# Estimates from a network trained on simulations for real and hypothetical materials (not calculations)

When Cs2TiNb6O18 [P-3m1] is calculated with ML-r2SCAN+U (remark: without LO-TO splitting), the highest zone-center phonon frequency is 969 cm⁻¹.

When W5Ge3 [P63/mcm] is calculated with ML-r2SCAN (remark: without LO-TO splitting), the highest zone-center phonon frequency is 306 cm⁻¹.

We ran ML-r2SCAN on Sn3Sb4O12 [I-43d] (remark: without LO-TO splitting) and found that its highest zone-center phonon frequency is 800 cm⁻¹.

When SrAl2Te4 [P4/nbm] is calculated with ML-r2SCAN+rVV10 (remark: without LO-TO splitting), the highest zone-center phonon frequency is 371 cm⁻¹.

We ran ML-r2SCAN+rVV10 on CuMnGaSe3 [Cm] (remark: without LO-TO splitting) and found that its highest zone-center phonon frequency is 264 cm⁻¹.

We ran ML-r2SCAN on AgAl3As2Se2 [P-4m2] (remark: without LO-TO splitting) and found that its highest zone-center phonon frequency is 400 cm⁻¹.

We ran ML-r2SCAN+rVV10 on Li4CeY3S8 [R-3m] (remark: without LO-TO splitting) and found that its highest zone-center phonon frequency is 341 cm⁻¹.

When Na3LiSn2O6 [P31m] is calculated with ML-r2SCANh (remark: without LO-TO splitting), the highest zone-center phonon frequency is 626 cm⁻¹.

We ran ML-r2SCAN on CuAuTe4 [P2/c] (remark: without LO-TO splitting) and found that its highest zone-center phonon frequency is 185 cm⁻¹.

When Ba3Mo2O6N2 [P1] is calculated with ML-r2SCAN0 (remark: without LO-TO splitting), the highest zone-center phonon frequency is 1039 cm⁻¹.

We ran ML-r2SCAN on Na3BS3 [P21/m] (remark: without LO-TO splitting) and found that its highest zone-center phonon frequency is 858 cm⁻¹.

We ran ML-r2SCAN on VMn2Si6 [C222] (remark: without LO-TO splitting) and found that its highest zone-center phonon frequency is 488 cm⁻¹.

When CaFeSi2Ge2O10 [P21212] is calculated with ML-r2SCAN+U (remark: without LO-TO splitting), the highest zone-center phonon frequency is 1050 cm⁻¹.

We ran ML-r2SCAN on Mg3Bi4Sb6Se5S13 [P-1] (remark: without LO-TO splitting) and found that its highest zone-center phonon frequency is 340 cm⁻¹.

We ran ML-r2SCAN+rVV10 on RaInAlSe4 [P4/nbm] (remark: without LO-TO splitting) and found that its highest zone-center phonon frequency is 383 cm⁻¹.

We ran ML-r2SCAN on Y2KAs2O [C2/m] (remark: without LO-TO splitting) and found that its highest zone-center phonon frequency is 476 cm⁻¹.

When CaMg23Zn8S32 [Pbcn] is calculated with ML-r2SCAN (remark: without LO-TO splitting), the highest zone-center phonon frequency is 407 cm⁻¹.

When CuMgMn4O8 [P-4n2] is calculated with ML-r2SCAN+U (remark: without LO-TO splitting), the highest zone-center phonon frequency is 654 cm⁻¹.

We ran ML-r2SCAN+U on SrFeSi4O10 [P4/ncc] (remark: without LO-TO splitting) and found that its highest zone-center phonon frequency is 1230 cm⁻¹.

We ran ML-r2SCAN on Tl3GaSb2Te2Se4 [P-3m1] (remark: without LO-TO splitting) and found that its highest zone-center phonon frequency is 204 cm⁻¹.

We ran ML-r2SCAN on Sc5Se5S2 [C2/m] (remark: without LO-TO splitting) and found that its highest zone-center phonon frequency is 333 cm⁻¹.

We ran ML-r2SCAN+U on Y10Ti5V3Cu2O30 [Pmm2] (remark: without LO-TO splitting) and found that its highest zone-center phonon frequency is 743 cm⁻¹.

We ran ML-r2SCAN+rVV10 on ZnIn2Se3 [C2/m] (remark: without LO-TO splitting) and found that its highest zone-center phonon frequency is 245 cm⁻¹.

We ran ML-r2SCANh on LuTa3O9 [P21/m] (remark: without LO-TO splitting) and found that its highest zone-center phonon frequency is 942 cm⁻¹.

We ran ML-r2SCAN on Ba5Sn2O9 [C2/m] (remark: without LO-TO splitting) and found that its highest zone-center phonon frequency is 641 cm⁻¹.

We ran ML-r2SCAN on Dy2CuN2F2 [I4/mmm] (remark: without LO-TO splitting) and found that its highest zone-center phonon frequency is 587 cm⁻¹.

When Cd2MgAlSi2As5Se [P1] is calculated with ML-HSEsol (remark: without LO-TO splitting), the highest zone-center phonon frequency is 424 cm⁻¹.

When Rb6Mn3CoF21 [P-4] is calculated with ML-r2SCAN+U (remark: without LO-TO splitting), the highest zone-center phonon frequency is 680 cm⁻¹.

When FePdO4 [I41md] is calculated with ML-r2SCAN+U (remark: without LO-TO splitting), the highest zone-center phonon frequency is 682 cm⁻¹.

When Na2Tl2MnO6 [C2/m] is calculated with ML-r2SCANh (remark: without LO-TO splitting), the highest zone-center phonon frequency is 568 cm⁻¹.

When BaSrZr2SeS5 [P21/m] is calculated with ML-r2SCANh (remark: without LO-TO splitting), the highest zone-center phonon frequency is 373 cm⁻¹.

We ran ML-r2SCAN on RuNb2O6 [P21212] (remark: without LO-TO splitting) and found that its highest zone-center phonon frequency is 817 cm⁻¹.